Rough figures, taken from calculations and perturbed at random

* monoclinic HfO2, Sn at the Hf position complexed with a N interstitial defect: approximate HSE06 (remark: Sn_Hf–N_i(+5) may not be converged) (5+/3+) level relative to the valence band maximum 0.73 eV
* sapphire (Al2O3), Ge at the Al position complexed with Ti at the Al position: approximate HSE06 E_bind for neutral defects (> 0 is attractive) 0.04 eV
* wurtzite GaN, As at the N position complexed with C at the Ga position: approximate HSE06 (remark: As_N–C_Ga(+5) may not be converged; As_N–C_Ga can rearrange into a lower defect) E_bind for p-type limit, E_F = E_v (> 0 is attractive) 2.12 eV
* monoclinic HfZrO4 (No. 7), Ga at the Hf position complexed with Ga at the Hf position, an ordered alloy: approximate HSE06 (remark: the host may rearrange around Ga_Hf–Ga_Hf(0)) E_bind for Ga_Hf[0] + Ga_Hf[0] → (Ga_Hf–Ga_Hf)[0] (> 0 is attractive) 1.23 eV
* α-quartz GeO2 (No. 152), Si at the Ge position complexed with Y at the Ge position: approximate HSE06 (remark: Si_Ge–Y_Ge can rearrange into a lower defect; Y_Ge can rearrange into a lower defect) E_bind for Si_Ge[0] + Y_Ge[-] → (Si_Ge–Y_Ge)[-] (> 0 is attractive) -0.26 eV
* diamond cubic Si, Au substitutional complexed with a Sn substitutional: approximate HSE06 E_bind for Au_Si[+] + Sn_Si[0] → (Au_Si–Sn_Si)[+] (> 0 is attractive) 0.35 eV
* rutile TiO2, Na interstitial migration, singly positive: approximate r²SCAN migration energy barrier along the [0 0 1] direction 0.51 eV
* beta-Ga2O3 (C2/m), Al on Ga's site next to Fe on Ga's site: approximate HSE06 E_bind for Fermi level at the host's own trapped hole's level (> 0 is attractive) -0.02 eV
* alpha-quartz SiO2 (P3221), Hf on Si's site next to Mg on Si's site: approximate HSE06 (remark: the host may rearrange around Hf_Si–Mg_Si(0); the host may rearrange around Mg_Si(0)) E_bind for neutral defects (> 0 is attractive) 1.78 eV
* 4H-SiC, P at the Si position complexed with a F interstitial defect: approximate HSE06 E_bind for neutral defects (> 0 is attractive) 3.17 eV
* CaF2 (Fm-3m), La on Ca's site next to Y on Ca's site: approximate HSE06 E_bind for La_Ca[0] + Y_Ca[+] → (La_Ca–Y_Ca)[+] (> 0 is attractive) 0.27 eV
* monoclinic InGaZnO4 (No. 10), Hf at the In position complexed with a F interstitial defect, an ordered alloy: approximate HSE06 (remark: the host may rearrange around Hf_In–F_i(+1); Hf_In–F_i can rearrange into a lower defect) (+/0) level relative to the valence band maximum 0.99 eV